# Estimates from a network trained on simulations for materials that may not exist (not simulated directly)

Q: What does ML-DFT (r2SCAN) give for Ca5Al4Bi10Rh6 in P6_3mc?
A: The heat of formation is -0.58 eV atom⁻¹.

Q: What does ML-r²SCAN with HSE06 band edges give for Pd on 3C-SiC (001) (remark: this method failed a lab check)?
A: The Ec − EF at the interface is 0.71 eV.

Task: estimate the ML-DFT (r2SCAN) result for BaAlBO4 in R3 (temperature: 300 K).
Answer: lattice contribution to thermal conductivity in the isotopically pure limit 1.97 W/m·K

Task: estimate the ML-hybrid DFT (HSE06) result for Ba2Ca2Bi2Se in I4/mmm.
Answer: electronic dielectric constant 9.4